SrTa4S8 (C2/m); ML-r2SCAN+rVV10; total density of states (TDOS) at EF: 0.355 per eV per atom
Ba3Ca2YZn12 (P1); ML-DFT (r2SCAN); total density of states (TDOS) at EF: 0.61 per eV per atom